To the reader: each result here is what a machine-learned model estimates the named functional would give, not a calculation or measurement. Some random noise has been added.

For reference, the surrogate HSE06 pair binding energy (neutral charge states, negative if unbound) for an empty Al lattice site and Cl substituting for O side by side in rhombohedral LaAlO3 is 5.78 eV.
We consider one Ru atom in an interstitial position next to interstitial Cu in Ge, for which the surrogate HSE06 neutral-state binding energy is about 0.57 eV.
Based on surrogate r2SCAN, the dopant segregation energy for a single Zn atom replacing Ge at the interface of ZrGe2 on Ge(001) (remark: an idealized interface) is estimated at about -1.19 eV.
Applied to a complex of Mg occupying one Sc site and Cd at a site normally held by Sc at nearest-neighbour separation in bixbyite Sc2O3, surrogate HSE06 gives the neutral-pair binding energy (positive when the pair is more stable than its separate neutral parts) as 0.4 eV.
Result for Ca at a site normally held by Ge and the O interstitial side by side in SiGe, ordered as zinc blende (the real alloy is random), surrogate HSE06 level, pairing energy (isolated neutral defects minus neutral pair, positive if bound): 1.85 eV.
The surrogate HSE06 defect-pair binding energy (all species neutral, positive for attraction) for As occupying one Si site and a single Mo interstitial in adjacent positions in the Si (Fd-3m) lattice is 0.37 eV.
With exchange and correlation described by surrogate r2SCAN, the interfacial segregation energy for an interface between Os (hcp) and Ge(110) containing a single Zn atom replacing Ge (remark: an idealized interface) is about -0.9 eV.
Surrogate HSE06 | the Hf_i defect and the Cu interstitial in adjacent positions in the SnO2 (P42/mnm) lattice | pair binding strength (energy by which the neutral pair lies below its separate neutral constituents) | -0.7 eV
In the surrogate r2SCAN description of Ir(111) on B-ended TiB2(0001) (aluminium diboride structure) with F at 3/4 monolayer coverage trapped beneath the film (remark: not checked against measurements), the relaxed separation work (lower of the values for leaving the impurity on the film or on the substrate) is 0.5 J/m².
This section concerns the Zr5Ge3/Si(111) heterointerface hosting one Ni atom in an interstitial position (remark: an idealized interface), whose interfacial segregation energy (energy at the preferred interface site, taking the semiconductor interior as zero) in surrogate r2SCAN is -2.0 eV.
